Rough figures, taken from calculations and perturbed at random

4H-SiC, complex of a vacant C site and a single Si atom replacing C at nearest-neighbour separation by approximate HSE06 (remark: Si_C–v_C can rearrange into a lower defect) => (0/-1) level measured from the valence band maximum 3.23 eV
monoclinic HfO2 [P21/c], 1NN complex of one Sr atom in place of a host Hf atom with N substituting for O by approximate HSE06 => position of the +3/+2 level above the VBM 0.87 eV
bulk hexagonal BN, Mg on B's site by approximate HSE06 => +1/0 level relative to the VBM 0.95 eV
β-Ga2O3, S_O-H_i complex by approximate HSE06 (remark: at or just beyond a band edge in HSE06) => +1/-1 ionization level above the VBM 4.63 eV
wurtzite AlN [P63mc], first-neighbour pair formed by an extra N atom between lattice sites and a single S atom replacing N by approximate HSE06 => +1/0 level, VBM-referenced 1.67 eV